Surrogate-model predictions

CsCl-type PrHg(100)/hexagonal Ho(10-10) junction | ML-predicted r2SCAN+rVV10 | work of separation: 2.47 J m-2
tetragonal Mo5Si3(101)/tetragonal CdSnAs2(110) junction | ML-predicted r2SCAN+rVV10 (remark: this method failed a lab check: work of separation) | work of separation: 2.08 J m-2
tetragonal Nb3Si2(110)/rhombohedral BaGeF6(01-12) junction | ML-predicted r2SCAN+rVV10 (remark: this method failed a lab check: work of separation) | work of separation: 1.33 J m-2
rhombohedral RbErS2(0001)/cubic BAs(111)B junction | ML-predicted r2SCAN+rVV10 | work of separation: 0.4 J m-2
P4/mbm Nb3Si2(110) on P4/mbm Mo3B2(201) | ML-predicted r2SCAN+rVV10 | work of separation: 4.66 J m-2
Pm-3m HoRh(100) on Fm-3m RbCl(100) | ML-predicted r2SCAN+rVV10 (remark: this method failed a lab check: work of separation) | work of separation: 0.49 J m-2
Hf(0001)/Y-terminated YB2(11−21) | ML-predicted r2SCAN+rVV10 (remark: this method has passed no lab check, and failed one on pairs that react) | work of separation: 2.36 J m-2
orthorhombic Cr3C2(001)/CsCl-type SmRh(110) junction | ML-predicted r2SCAN+rVV10 | work of separation: 3.48 J m-2